Output of a DFT surrogate (not first-principles results).

monolayer PdS2 on a Sn(101) electrode; ML-r2SCAN+rVV10; work per unit area to rigidly separate the interface: 0.43 J m⁻²
GaTi3C4 in Pm-3m; ML-r²SCAN; G: 149 GPa
Fm-3m Ag(111) deposited on I-42d ZnGeAs2(100), coincidence cell 2; ML-r2SCAN+rVV10 (remark: this method failed a lab check); interface separation energy: 1.25 J m⁻²
Zn2CdS3 in Cc, Al_{Zn} center, under the most favorable growth conditions for the defect; ML-r2SCAN with HSE06 band edges (remark: further charges may be stable); midgap formation energy: -0.47 eV